Values estimated by a neural network:

Q: What does ML-DFT-r2SCAN give for non-crystalline B12Fe81Ta7 (remark: a learned potential made the glass)?
A: The density ρ is 8.51 g/cm³.

Task: estimate the ML-r2SCAN+rVV10 with HSE06 band edges result for F-43m GaN(100) on Pa-3 ZnSe2(100).
Answer: band offset VBM(GaN) − VBM(ZnSe2) -2.03 eV

Task: estimate the ML-r2SCAN+rVV10 result for glassy Mg12Se8Te80 (remark: a learned potential made the glass).
Answer: tensile modulus 21.4 GPa

Task: estimate the ML-HSE06 with spin-orbit coupling where it matters, over all directions result for Mg(OH)Br [P63mc].
Answer: average electron effective mass 0.33 m0

Task: estimate the ML-DFT-r2SCAN result for Pt14AgSb [I4/mmm].
Answer: bulk elastic modulus 241 GPa

Q: What does ML-r2SCAN+D3 give for amorphous As19Ga10Ge11Se52S8 (remark: a learned potential made the glass)?
A: The energy of formation is -0.22 eV/atom.

Q: What does ML-r2SCAN+rVV10 with HSE06 band edges give for a Se_F center in barium hexafluoroantimonate [P-1] (remark: further charges may be stable)?
A: The (0/-1) thermodynamic transition level above the valence band edge is 5.71 eV.

Task: estimate the ML-r2SCAN+rVV10 result for amorphous Mn64Ge36 oxide (remark: a learned potential made the glass).
Answer: density ρ 4.13 g/cm³

Q: What does ML-r2SCAN+rVV10 give for TlCsSiSe3 [C2/m]?
A: The hole effective mass mh* is 1.39 m0.

Q: What does ML-DFT-r2SCAN give for the (0001) surface of Sr6Be4Fe9Si8Ru3 [R3]?
A: The work function Φ is 2.30 eV.

Task: estimate the ML-r2SCAN+rVV10 with HSE06 band edges result for CuZn (110) on a SnO2-terminated BaSnO3 (001) substrate.
Answer: Ec − EF at the interface -0.03 eV

Task: estimate the ML-DFT-r2SCAN result for SrAl4As4Se [R3m].
Answer: static dielectric constant 10.8